| compound | symmetry | method | distance to the next valence band [eV] |
|---|---|---|---|
| Ga2MoO4(CO3)2 | #62 | ML-DFT (r2SCAN) | 0.000 |
| Ba2S3 | Cm | ML-r²SCAN+rVV10 | 0.275 |
| TlAgBeF4 | #11 | ML-DFT (r2SCAN) | 0.016 |
| C5H9SeOP | #14 | ML-r²SCAN+rVV10 | 0.001 |
| CaSbO2Br | Cmcm | ML-DFT (r2SCAN) | 0.668 |
| C2H3TlN10Se3 | #14 | ML-r²SCAN+rVV10 | 0.000 |
| BaTiMoN4 | #11 | ML-DFT (r2SCAN) | 0.084 |
| Ba2BiAlO5 | #197 | ML-r²SCAN+rVV10 | 0.003 |
| SrTb2O4 | #62 | ML-DFT (r2SCAN) | 0.000 |
| LaSc3Se6 | #11 | ML-r²SCAN+rVV10 | 0.384 |
| KBS3 | #14 | ML-DFT (r2SCAN) | 0.087 |
| Bi2SeS2 | #160 | ML-r²SCAN+rVV10 | 0.535 |
| BaGeTe2 | #15 | ML-r²SCAN+rVV10 | 0.011 |
| LiYS3 | #92 | ML-DFT (r2SCAN) | 0.002 |
| K8HBr3Cl4 | #166 | ML-r²SCAN+rVV10 | 1.726 |
| Al2Zn2Cu3Sb3Se11 | #63 | ML-DFT (r2SCAN) | 0.002 |
| CaSb2F8 | C2/m | ML-r²SCAN+rVV10 | 0.208 |
| ScGa7Ge8Sb8S6O42 | #146 | ML-DFT (r2SCAN) | 0.006 |
| Mg2ZnGeF8 | #10 | ML-DFT (r2SCAN) | 2.032 |
| Rb2NaI3 | #5 | ML-r²SCAN+rVV10 | 0.003 |
| C12H8N6 | P21/c | ML-r²SCAN+rVV10 | 0.001 |
| RbHI2 | #146 | ML-r²SCAN+rVV10 | 0.007 |
| Sc3InN4 | Cmmm | ML-DFT (r2SCAN) | 0.004 |
| CaGeF6 | #225 | ML-DFT (r2SCAN) | 0.000 |
| CdSiSeS5 | #2 | ML-r²SCAN+rVV10 | 0.126 |
| ordered Cs0.5K0.5ClO4 | #2 | ML-DFT (r2SCAN) | 0.006 |
| Cd3Sb9PtF47 | #2 | ML-DFT (r2SCAN) | 0.061 |
| Rb2ZrSi2O7 | P21/m | ML-DFT (r2SCAN) | 0.004 |
| C14H14O7Zn | P21 | ML-r²SCAN+rVV10 | 0.015 |
| Na2NbO2(AsO4) | #15 | ML-DFT (r2SCAN) | 0.002 |
| Si15H16Cl2Se2S | #2 | ML-r²SCAN+rVV10 | 0.024 |
| N14H20O2 | #2 | ML-r²SCAN+rVV10 | 0.079 |